Task: estimate the ML-LDA result for the (0001) surface of TlPb2 (P-3m1).
Answer: work function 3.93 eV

Task: estimate the ML-r²SCAN with HSE06 band edges result for 3C-SiC(001) with a ScRe2 overlayer (remark: this method failed a lab check).
Answer: electron barrier height 0.34 eV

Q: What does ML-r²SCAN+rVV10 give for monolayer α-In2Se3 (octahedral In down) on Bi(01-12)?
A: The unrelaxed W_sep is 0.38 J/m².

Q: What does ML-r²SCAN+rVV10 give for monolayer MoTe2 on Au(110)?
A: The unrelaxed W_sep is 0.91 J/m².